# Predictions of a model fitted to DFT

a-HfO₂ covered by crystalline ScTaC₂, with 4.5 O/nm² at the interface
functional: ML-r²SCAN
remark: a learned potential made the glass
unrelaxed work of adhesion: 3.56 J/m²

a-ZrO₂ covered by MoPb, with 7 O/nm² at the interface
functional: ML-r²SCAN
remark: a learned potential made the glass
unrelaxed work of adhesion: 2.12 J/m²

a-ZrO₂ covered by crystalline Zr₃ScC₄
functional: ML-r²SCAN
remark: a learned potential made the glass
unrelaxed work of adhesion: 4.04 J/m²

AuPt on amorphous HfSiO4 with 2 O/nm² between them
functional: ML-r²SCAN
remark: a learned potential made the glass
unrelaxed work of adhesion: 1.08 J/m²

a-ZrO₂ covered by Sn₃Al, with 4.5 O/nm² at the interface
functional: ML-r²SCAN
remark: a learned potential made the glass
unrelaxed work of adhesion: 3.08 J/m²

a-Al₂O₃ covered by crystalline HfZr, with 4.5 O/nm² at the interface
functional: ML-r²SCAN
remark: a learned potential made the glass
unrelaxed work of adhesion: 2.83 J/m²

a-HfSiO₄ covered by AlPb
functional: ML-r²SCAN
remark: a learned potential made the glass
unrelaxed work of adhesion: 0.47 J/m²

a-Al₂O₃ covered by crystalline W₃Pb
functional: ML-r²SCAN
remark: a learned potential made the glass
unrelaxed work of adhesion: 1.01 J/m²

a-Al₂O₃ covered by largely disordered CIr
functional: ML-r²SCAN
remark: a learned potential made the glass
unrelaxed work of adhesion: 1.74 J/m²

a-Al₂O₃ covered by Ni₃Mn
functional: ML-r²SCAN
remark: a learned potential made the glass
unrelaxed work of adhesion: 1.50 J/m²

a-HfO₂ covered by LaNb
functional: ML-r²SCAN
remark: a learned potential made the glass
unrelaxed work of adhesion: 2.85 J/m²

a-SiO₂ covered by largely disordered La
functional: ML-r²SCAN
remark: a learned potential made the glass
unrelaxed work of adhesion: 3.40 J/m²

a-Al₂O₃ covered by OsRe₃
functional: ML-r²SCAN
remark: a learned potential made the glass
unrelaxed work of adhesion: 2.03 J/m²

a-HfSiO₄ covered by crystalline SiN
functional: ML-r²SCAN
remark: a learned potential made the glass
unrelaxed work of adhesion: 1.76 J/m²

a-HfO₂ covered by FeSb, with 7 O/nm² at the interface
functional: ML-r²SCAN
remark: a learned potential made the glass
unrelaxed work of adhesion: 2.01 J/m²

Y3Os on amorphous Al2O3 with 2 O/nm² between them
functional: ML-r²SCAN
remark: a learned potential made the glass
unrelaxed work of adhesion: 3.35 J/m²

crystalline NbC on amorphous HfO2 with 4.5 O/nm² between them
functional: ML-r²SCAN
remark: a learned potential made the glass
unrelaxed work of adhesion: 3.05 J/m²

a-HfO₂ covered by Lu₃Zn, with 2 O/nm² at the interface
functional: ML-r²SCAN
remark: a learned potential made the glass
unrelaxed work of adhesion: 4.24 J/m²

a-HfSiO₄ covered by Pt₃Ba
functional: ML-r²SCAN
remark: a learned potential made the glass
unrelaxed work of adhesion: 1.24 J/m²

a-Al₂O₃ covered by Lu₃Pd
functional: ML-r²SCAN
remark: a learned potential made the glass
unrelaxed work of adhesion: 3.86 J/m²

a-ZrO₂ covered by Ir₃Cr
functional: ML-r²SCAN
remark: a learned potential made the glass
unrelaxed work of adhesion: 2.37 J/m²

a-Al₂O₃ covered by crystalline IrMo
functional: ML-r²SCAN
remark: a learned potential made the glass
unrelaxed work of adhesion: 2.37 J/m²

Ta3Ru on amorphous SiO2
functional: ML-r²SCAN
remark: a learned potential made the glass
unrelaxed work of adhesion: 2.25 J/m²

a-SiO₂ covered by AlMo
functional: ML-r²SCAN
remark: a learned potential made the glass
unrelaxed work of adhesion: 0.75 J/m²

a-Al₂O₃ covered by crystalline Pb₃HfC₄, with 7 O/nm² at the interface
functional: ML-r²SCAN
remark: a learned potential made the glass
unrelaxed work of adhesion: 1.91 J/m²

crystalline Mo3NbN4 on amorphous HfO2
functional: ML-r²SCAN
remark: a learned potential made the glass
unrelaxed work of adhesion: 2.17 J/m²

crystalline NbRu on amorphous HfO2
functional: ML-r²SCAN
remark: a learned potential made the glass
unrelaxed work of adhesion: 3.18 J/m²

a-HfSiO₄ covered by crystalline Hf, with 2 O/nm² at the interface
functional: ML-r²SCAN
remark: a learned potential made the glass
unrelaxed work of adhesion: 2.69 J/m²

a-HfO₂ covered by Ga₃La
functional: ML-r²SCAN
remark: a learned potential made the glass
unrelaxed work of adhesion: 1.97 J/m²

Pt3La on amorphous HfO2 with 4.5 O/nm² between them
functional: ML-r²SCAN
remark: a learned potential made the glass
unrelaxed work of adhesion: 3.26 J/m²

a-Al₂O₃ covered by NiAl
functional: ML-r²SCAN
remark: a learned potential made the glass
unrelaxed work of adhesion: 1.56 J/m²

a-SiO₂ covered by RuLa
functional: ML-r²SCAN
remark: a learned potential made the glass
unrelaxed work of adhesion: 1.85 J/m²